# Learned estimates of DFT results for materials that may not exist

When Li8TaSe8 (space group Fm-3m) is calculated with ML-HSE06, the predicted band gap Eg is 0.0 eV.
When Pt3Sn(111)/1L MoSi2N4 is calculated with ML-r2SCAN+rVV10, the unrelaxed work of separation W_sep is 0.5 J/m^2.
We ran ML-r2SCAN+U on VRe2O9 (space group Cmc21) and found that its shear modulus is 20 GPa.
We ran ML-r2SCAN on a (112)-oriented theta-AlF3 surface and found that its ionisation energy is 10.0 eV.
We ran ML-r2SCAN+rVV10 with HSE06 band edges on the NaI(100)/cubic GeTe(100) heterointerface and found that its hole barrier from the film into the substrate is -2.1 eV.
We ran ML-r2SCAN on a dilute Ti solute in Cr (space group Im-3m) and found that its enthalpy of solution from the pure element is 0.4 eV.
When a neutral Ag vacancy in NdSm2Ag3P4 (space group C2/c) (Ag-rich) is calculated with ML-r2SCAN+rVV10, the E_f is 0.5 eV.
We ran ML-GW (G₀W₀@r2SCAN) on Ca2Ag4W2Se3S5 (space group Imm2) and found that its predicted band gap Eg is 1.4 eV.
We ran ML-HSE06+SOC on Ge/In0.125Al0.5Ga0.375As on AlP(001) (remark: this method failed a lab check) and found that its hole barrier from the first layer into the second layer is 0.9 eV.
We ran ML-HSE06 on MgAg2In (space group Fm-3m) and found that its predicted band gap Eg is 0.0 eV.
We ran ML-r2SCAN+rVV10 with HSE06 band edges on Ga2AsP(100) [zincblende (110)] with a PtSi(101) overlayer (remark: this method failed a lab check) and found that its Schottky barrier height for electrons is 1.2 eV.
We ran ML-r2SCAN with HSE06 band edges on aluminum replacing zinc (AlZn) in Zn2SnO4 (space group Cmmm) (in the growth limit that most favours this defect) (remark: further charges may be stable) and found that its formation energy with the Fermi level at midgap is -0.8 eV.